None of the values below was calculated or measured; each is a machine-learned estimate of what the named method would yield. Some random noise has been added.

Checked the estimated r2SCAN meta-GGA segregation energy per dopant atom for C substituting for Si placed at the Mo-on-Si(111) interface (remark: an idealized interface) and got about -0.5 eV.
Note that the estimated r2SCAN meta-GGA interfacial dopant segregation energy for an extra Zn atom between lattice sites at the interface of Si(001) with an overlayer of EuSi₂ (ThSi2 type) (remark: an idealized interface) is -2.3 eV.
For the work of separation after relaxation for the Pt(111)/Ta₃N₅(110) stack with N at a dose of 9.8e14 cm^-2 between the layers (remark: not checked against measurements), the estimated r2SCAN meta-GGA value is 0.4 J/m^2.
The predicted pair binding energy (positive if bound) for neutral pair from neutral constituents for Au on N's site next to Mn on N's site in Si2N2O (Cmc21), using estimated HSE06 hybrid DFT, is 0.78 eV.
Next is a close sulfur Frenkel pair in 2H-WS₂, where estimated HSE06 hybrid DFT puts the binding energy (positive if they attract) (between neutral defects) at about 4.7 eV.
When the Cd(0001)/CaO(110) interface with an amount of O equivalent to 0.60 ML (remark: this method failed a lab check: a work of adhesion's change between two substrates) is treated with estimated r²SCAN+rVV10, the work of separation is 1.7 J/m^2.
Method: estimated r2SCAN meta-GGA; property: energy of segregation (dopant at the optimal interface site minus dopant in the semiconductor); structure: an interface between Mg and Si(110) containing Al at a site normally held by Si (remark: an idealized interface); value: about -0.8 eV.
Modelling F on Ge's site next to Na on Ge's site in zinc-blende SiGe (F-43m, an ordered alloy) with estimated HSE06 hybrid DFT, one finds that the E_bind (neutral defects, positive = bound) is 2.86 eV.
Entry for a single Sb atom replacing Si at the interface of TiAl on SiGe(110) (remark: an idealized interface): estimated r2SCAN meta-GGA interface segregation energy = -0.91 eV.
With exchange and correlation described by estimated HSE06 hybrid DFT, the association energy (neutral pair from neutral constituents, > 0 is attractive) for Ag on B's site next to interstitial vanadium in BN (F-43m) is 5.1 eV.
We report the estimated r2SCAN meta-GGA relaxed separation energy per unit area for the Ir(001)/ZnO(101̄0) interface with O at 6.0 atoms per nm² (remark: not checked against measurements) as 0.7 J/m^2.
